{"compound": "GeCO", "space_group": "P21", "system": "Ge vacancy", "method": "ML-DFT-HSE06", "remark": "further charges may be stable", "acceptor ionization energy (0/−) [eV]": 0.5}
{"compound": "Rb15PaPo3Se7", "space_group": "P4/mmm", "method": "ML-r2SCAN+rVV10", "hole mass [mₑ]": 8}